Machine-learning estimates, not calculations

At the estimated r2SCAN+rVV10 level, P-6m2 NbN(10-10) on P63/mmc CrSb(10-10) shows a work of separation of 1.6 J/m^2.

At the estimated r2SCAN+rVV10 level, a Sn(100) coating on Sn-terminated Ti₂SnC(0001) (remark: this method has passed no lab check, and failed one on pairs that react) shows a work of separation of 1.4 J/m^2.

According to estimated r2SCAN+rVV10, an Ir(001) coating on OsB₂(110) (remark: this method has passed no lab check, and failed one on pairs that react) has a work of separation of 5 J/m^2.

According to estimated r2SCAN+rVV10, IrSi(101) on t-ZrO₂(101) (remark: this method failed a lab check: work of separation) has a work of separation of 1.3 J/m^2.

At the estimated r2SCAN+rVV10 level, Cu₂MgSiS₄(010) on cubic CdSe(110) shows a work of separation of 0.5 J/m^2.

At the estimated r2SCAN+rVV10 level, Ca₄As₂O(001) on Bi₁₂SiO₂₀(100) shows a work of separation of 1.4 J/m^2.

According to estimated r2SCAN+rVV10, a CuZn(110) coating on Si-terminated RuSi(111) (remark: this method has passed no lab check, and failed one on pairs that react) has a work of separation of 2.6 J/m^2.

According to estimated r2SCAN+rVV10, Ni₂Si(100) on Ag₃PSe₄(110) (remark: this method failed a lab check: work of separation) has a work of separation of 1.7 J/m^2.

According to estimated r2SCAN+rVV10, Co₂MnGa(111) on MgO(100) (remark: this method failed a lab check: work of separation) has a work of separation of 1.2 J/m^2.

At the estimated r2SCAN+rVV10 level, LaP(100) on BaMg₂P₂(101̄1) shows a work of separation of 1 J/m^2.

According to estimated r2SCAN+rVV10, Fm-3m Al(100) on Fm-3m SrSe(100) (remark: this method failed a lab check: work of separation) has a work of separation of 0.5 J/m^2.

According to estimated r2SCAN+rVV10, PdCoO₂(011̄5) on NdHg(111) has a work of separation of 3.4 J/m^2.

According to estimated r2SCAN+rVV10, WC(101̄1) on BP(110) (remark: this method failed a lab check: work of separation) has a work of separation of 3.1 J/m^2.

At the estimated r2SCAN+rVV10 level, ZrPtGe(101) on BaCu₂S₂(100) (remark: this method failed a lab check: work of separation) shows a work of separation of 2.5 J/m^2.

According to estimated r2SCAN+rVV10, CaCO₃(101̄4) on LaCuOSe(101) has a work of separation of 0.8 J/m^2.

According to estimated r2SCAN+rVV10, AgAlSe₂(101) on Cs₂Se₃(110) has a work of separation of 0.5 J/m^2.

According to estimated r2SCAN+rVV10, C2/m NbSb2(20-1) on I4/mmm WSi2(001) has a work of separation of 1.8 J/m^2.

According to estimated r2SCAN+rVV10, Ti₂O(0001) on Cu₂CdSnTe₄(101) (remark: this method failed a lab check: work of separation) has a work of separation of 2.7 J/m^2.

According to estimated r2SCAN+rVV10, CoSi(100) on Ta₂C(0001) has a work of separation of 4.8 J/m^2.

According to estimated r2SCAN+rVV10, Tl(0001) on Na₂PtO₂(011) (remark: this method failed a lab check: work of separation) has a work of separation of 0.6 J/m^2.

According to estimated r2SCAN+rVV10, cubic TaN(100) on Ca₃SnO(100) (remark: this method failed a lab check: work of separation) has a work of separation of 0.9 J/m^2.

According to estimated r2SCAN+rVV10, W₂B(101) on TiGa₃(112) has a work of separation of 3.9 J/m^2.

According to estimated r2SCAN+rVV10, an Al(001) coating on YSi(010) (remark: this method has passed no lab check, and failed one on pairs that react) has a work of separation of 1.8 J/m^2.

According to estimated r2SCAN+rVV10, CaAg(010) on Hf₂Si(001) has a work of separation of 1.9 J/m^2.